Approximate values from a learned model for possibly hypothetical materials:

RaPt2S4 [P21/m], interstitial S (S_i) diffusion, path: the easiest by ML-r2SCAN on a learned potential's paths => migration energy barrier 0.71 eV
Th2TiTe12Pt7Au2 [I-4m2], Te vacancy (V_Te) diffusion, path: the easiest by ML-r2SCAN+rVV10 on a learned potential's paths => migration energy barrier 1.37 eV
LaInO3 [Pnma], La vacancy (V_La) diffusion, ion charge: 3, path: the easiest by ML-HSE06 on a learned potential's paths => migration energy barrier 3.01 eV
Ra2CuO2Cl [Cmcm], Cu vacancy (V_Cu) diffusion, ion charge: 2, path: the easiest by ML-r2SCAN on a learned potential's paths => migration energy barrier 1.49 eV
Si2O(BO3)2 [Cm], O migration by the vacancy mechanism, charge: 2, path: the easiest by ML-r2SCAN+rVV10 on a learned potential's paths => migration energy barrier 0.94 eV
AgBe2GaS4 [Pmn21], interstitial Ag (Ag_i) diffusion, ion charge: 1, path: the easiest by ML-r2SCAN on a learned potential's paths => migration energy barrier 0.19 eV
bixbyite Ga2O3, O vacancy (V_O) diffusion, ion charge: -2, path: the easiest by ML-HSE06 on a learned potential's paths => migration energy barrier 1.07 eV
Sr3Ti5 [Cmcm], interstitial Ti (Ti_i) diffusion, path: the easiest by ML-r2SCAN on a learned potential's paths => migration energy barrier 0.53 eV